Machine-learning estimates, not calculations

estimated r²SCAN+rVV10 gives P63/mmc Ti2InN(0001) on Pm-3m VIr3(110) a work of separation of 6.26 J/m².

estimated r²SCAN+rVV10 gives a CoPt(100) [P4/mmm]/GaAs(111)B [F-43m] junction (remark: this method failed a lab check: work of separation) a work of separation of 2.82 J/m².

estimated r²SCAN+rVV10 gives a PtGe2(010) [Pnnm]/MoN(10-10) [P6_3mc] junction a work of separation of 2.64 J/m².

estimated r²SCAN+rVV10 predicts that a Ba3SnO(111) [Pm-3m]/NdPt2(100) [Fd-3m] junction has a work of separation of 2.11 J/m².

estimated r²SCAN+rVV10 predicts that a ZrIr3(100) [Pm-3m]/Pd4Se(001) [P-42_1c] junction has a work of separation of 4.46 J/m².

estimated r²SCAN+rVV10 predicts that a Nb5Te4(100) [I4/m]/YGa2(11-20) [P6/mmm] junction has a work of separation of 0.97 J/m².

estimated r²SCAN+rVV10 gives a VN(100) [Fm-3m]/Bi2Ir2O7(100) [Fd-3m] junction a work of separation of 1.4 J/m².

estimated r²SCAN+rVV10 gives R-3m Cs2O(0001) on R3m MoS2(0001) a work of separation of 0.4 J/m².